Surrogate-model predictions

- α-Al2O3, B_Al-O_i complex: ML-predicted HSE06 (remark: shallow levels aren't counted) +3/+2 level, VBM-referenced 0.02 eV
- monoclinic HfO2 (space group P21/c), Lu_Hf substitutional defect and the P_O substitutional defect on neighbouring sites: ML-estimated HSE06 (remark: shallow levels aren't counted) ε(+6/+4) − E_V 1.36 eV
- hafnon, HfSiO4, Mo-on-Hf substitution immediately neighbouring the Y-on-Hf substitution: ML-HSE06 (remark: shallow levels aren't counted) thermodynamic charge transition level (+1/0) from the valence band 2.86 eV
- diamond-cubic Ge, nearest-neighbour configuration of substitutional Ga on the Ge site and the Fe interstitial: ML-predicted HSE06 (remark: shallow levels aren't counted) ε(+1/0) referenced to the valence band edge 0.06 eV
- low quartz (SiO2), Re on Si's site next to interstitial F: ML-predicted HSE06 (remark: shallow levels aren't counted) energy of the +2/+1 transition above the valence band top 1.31 eV
- β-Si3N4, V_N defect with Na at an interstitial site as its nearest neighbour: surrogate HSE06 (remark: shallow levels aren't counted) thermodynamic charge transition level (+2/0) from the valence band 1.87 eV
- rutile TiO2 (space group P42/mnm), substitutional silicon on the titanium sublattice beside fluorine replacing an oxygen atom: ML-predicted HSE06 (remark: shallow levels aren't counted) location of ε(+1/0) above the valence band edge 3.16 eV
- diamond, single Cl interstitial paired with one As atom in place of a host C atom at nearest-neighbour distance: ML-HSE06 (remark: shallow levels aren't counted) (+2/+1) level measured from the valence band maximum 1.66 eV
- wurtzite GaN (space group P63mc), interstitial Co paired with the In_Ga substitutional defect at nearest-neighbour distance: estimated HSE06 (remark: shallow levels aren't counted) transition level above valence band (+2/+1) 1.32 eV
- 2H-AlN, single Be atom replacing Al with Sc occupying one Al site as its nearest neighbour: ML-HSE06 (remark: shallow levels aren't counted) 0/-1 level relative to the VBM 1.04 eV
- monoclinic ZrO2, Ge on Zr's site next to W on Zr's site: ML-predicted HSE06 (remark: shallow levels aren't counted) transition level above valence band (+1/-1) 3.55 eV
- diamond cubic Si (space group Fd-3m), Sr-on-Si substitution next to P at a site normally held by Si: estimated HSE06 (remark: shallow levels aren't counted) ε(+1/0) referenced to the valence band edge 0.5 eV